Estimates for ideal, clean interfaces

| crystal | functional | remark | work of separation [J m-2] |
|---|---|---|---|
| P63/mmc Mg(10-11) on F-43m GaAs(100) | ML-predicted r²SCAN+rVV10 | this method failed a lab check: work of separation | 1.3 |